Q: What does an ML model of a learned potential give for glassy As$_{0.13}$Te$_{0.71}$Se$_{0.16}$?
A: The density is 5.47 g/cm³.

Task: estimate the ML model of a learned potential result for amorphous Ge18S82.
Answer: density 2.22 g/cm³

Task: estimate the ML model of a learned potential result for glassy Si$_{0.47}$Mg$_{0.3}$Y$_{0.23}$O$_{1.585}$.
Answer: density 3.28 g/cm³

Q: What does an ML model of a learned potential give for amorphous Sb73Mg27 oxynitride with 39% N?
A: The density is 4.81 g/cm³.

Q: What does an ML model of a learned potential give for glassy La$_{0.54}$Si$_{0.36}$Al$_{0.1}$O$_{1.68}$?
A: The density is 4.79 g/cm³.

Q: What does an ML model of a learned potential give for glassy MgSiLaO$_x$N$_y$ (Mg:Si:La = 62:32:6, O:N = 92:8)?
A: The density is 3.15 g/cm³.

Task: estimate the ML model of a learned potential result for glassy La$_{0.58}$Sr$_{0.42}$O$_{1.29}$.
Answer: density 5.05 g/cm³

Task: estimate the ML model of a learned potential result for amorphous Y44Al36Sb20 oxide.
Answer: density 4.40 g/cm³

Q: What does an ML model of a learned potential give for amorphous As8Sb12Si9Se71?
A: The density is 4.23 g/cm³.

Q: What does an ML model of a learned potential give for glassy Ga$_{0.09}$As$_{0.04}$Te$_{0.8}$Se$_{0.07}$?
A: The density is 5.56 g/cm³.

Task: estimate the ML model of a learned potential result for glassy As$_{0.17}$Te$_{0.83}$.
Answer: density 5.72 g/cm³

Q: What does an ML model of a learned potential give for glassy SiScO$_x$N$_y$ (Si:Sc = 52:48, O:N = 79:21)?
A: The density is 3.14 g/cm³.

Task: estimate the ML model of a learned potential result for amorphous La42Mg29Sr29 oxynitride with 8% N.
Answer: density 4.78 g/cm³

Task: estimate the ML model of a learned potential result for amorphous S oxynitride with 40% N.
Answer: density 3.05 g/cm³

Task: estimate the ML model of a learned potential result for amorphous As53La33Al14 oxide.
Answer: density 4.59 g/cm³

Task: estimate the ML model of a learned potential result for amorphous Si32Sb13Se55.
Answer: density 3.56 g/cm³

Task: estimate the ML model of a learned potential result for amorphous Si89Ti6Be5 oxide.
Answer: density 2.20 g/cm³

Q: What does an ML model of a learned potential give for amorphous Si32As6S43Te19?
A: The density is 2.51 g/cm³.

Q: What does an ML model of a learned potential give for glassy Ga$_{0.17}$Ge$_{0.14}$Sb$_{0.16}$Se$_{0.53}$?
A: The density is 4.94 g/cm³.

Q: What does an ML model of a learned potential give for glassy AlSiYO$_x$N$_y$ (Al:Si:Y = 40:39:21, O:N = 70:30)?
A: The density is 3.42 g/cm³.

Task: estimate the ML model of a learned potential result for glassy SiYTaO$_x$N$_y$ (Si:Y:Ta = 56:36:8, O:N = 66:34).
Answer: density 4.25 g/cm³

Task: estimate the ML model of a learned potential result for a-Si₂₆.₄Al₅.₅Ti₂.₄O₆₅.₈.
Answer: density 2.26 g/cm³

Q: What does an ML model of a learned potential give for amorphous As31Ge26Se20Te23?
A: The density is 4.81 g/cm³.

Q: What does an ML model of a learned potential give for amorphous Ge29Sb13Se58?
A: The density is 4.66 g/cm³.

Task: estimate the ML model of a learned potential result for glassy Ga$_{0.55}$Si$_{0.45}$O$_{1.725}$.
Answer: density 3.14 g/cm³

Task: estimate the ML model of a learned potential result for glassy Si$_{0.41}$As$_{0.14}$Te$_{0.27}$Se$_{0.18}$.
Answer: density 3.85 g/cm³

Q: What does an ML model of a learned potential give for glassy Ge$_{0.35}$Te$_{0.11}$S$_{0.54}$?
A: The density is 3.25 g/cm³.

Q: What does an ML model of a learned potential give for glassy Al$_{0.59}$Si$_{0.34}$Ti$_{0.07}$O$_{1.705}$?
A: The density is 2.65 g/cm³.

Q: What does an ML model of a learned potential give for glassy As$_{0.25}$Sb$_{0.36}$S$_{0.39}$?
A: The density is 4.41 g/cm³.

Q: What does an ML model of a learned potential give for glassy Ga$_{0.66}$Al$_{0.34}$O$_{1.5}$?
A: The density is 3.88 g/cm³.

Task: estimate the ML model of a learned potential result for glassy Ge$_{0.07}$Sb$_{0.27}$Se$_{0.55}$S$_{0.11}$.
Answer: density 4.69 g/cm³

Q: What does an ML model of a learned potential give for glassy Ge$_{0.19}$Si$_{0.22}$As$_{0.13}$Te$_{0.38}$Se$_{0.08}$?
A: The density is 4.52 g/cm³.